Surrogate-model predictions

estimated r²SCAN run on LaAlO3 (R-3c), Fe migration by the interstitial mechanism, rhombohedral, charge +1 finished: migration barrier = 1.72 eV
ML-estimated r²SCAN run on 4H-silicon carbide (P6₃mc), Mn diffusing interstitially, 2+ charge state finished: migration barrier = 2.74 eV
estimated r²SCAN run on AlN (aluminum nitride), Re diffusing interstitially, 3+ charge state finished: migration barrier = 2.25 eV
ML-r²SCAN run on rutile germanium dioxide (P4₂/mnm), Pd diffusing interstitially, 1+ charge state finished: migration barrier = 0.41 eV
ML-predicted HSE run on rutile tin dioxide (P4₂/mnm), K diffusing interstitially, 1+ charge state finished: migration barrier = 0.36 eV
surrogate r²SCAN run on fluorite-type calcium fluoride (Fm3̄m), diffusion of the Si_{F}-v_{F} complex, 2- charge state finished: migration barrier = 2.78 eV
ML-r²SCAN run on GaP (F-43m), Ta migration by the interstitial mechanism, zinc-blende, charge +1 finished: migration barrier = 1.64 eV
ML-r²SCAN run on ZnTe (zinc telluride), diffusion of the O_{Te}-v_{Te} complex, neutral charge state finished: migration barrier = 2.05 eV
ML-estimated r²SCAN run on TiC (Fm-3m), Cu migration by the vacancy mechanism, rock-salt, on C's site, paired with a vacancy of C finished: migration barrier = 4.09 eV
ML-estimated HSE run on Ge (germanium), diffusion of the C_{Ge}-v_{Ge} complex, 1- charge state finished: migration barrier = 2.35 eV
ML-predicted r²SCAN run on zinc-blende boron arsenide (F4̄3m), diffusion of the Hf_{B}-v_{B} complex, 2- charge state finished: migration barrier = 3.57 eV
estimated r²SCAN run on ordered zinc-blende GeSi (F4̄3m), B diffusing interstitially, neutral charge state finished: migration barrier = 0.79 eV
ML-r²SCAN run on ZnO (zinc oxide), Ar diffusing interstitially, neutral charge state finished: migration barrier = 0.8 eV
surrogate r²SCAN run on zinc-blende ZnS (F4̄3m), Ta diffusing interstitially, neutral charge state finished: migration barrier = 1.22 eV
ML-estimated r²SCAN run on bixbyite scandium oxide (Ia3̄), Zr diffusing interstitially, 4+ charge state finished: migration barrier = 2.26 eV
ML-HSE run on corundum alumina (R3̄c), W diffusing interstitially, 6+ charge state finished: migration barrier = 4.9 eV
ML-estimated r²SCAN run on InP (indium phosphide), Al diffusing interstitially, 1+ charge state finished: migration barrier = 1.25 eV
ML-r²SCAN run on tetragonal zirconia (P4₂/nmc), S diffusing interstitially, neutral charge state finished: migration barrier = 0.92 eV
ML-HSE run on tetragonal tin monoxide (P4/nmm), Pt diffusing interstitially, 1+ charge state finished: migration barrier = 0.82 eV
ML-predicted r²SCAN run on ordered zinc-blende As₂GaIn (P4̄m2), Hf diffusing interstitially, 1+ charge state finished: migration barrier = 1.26 eV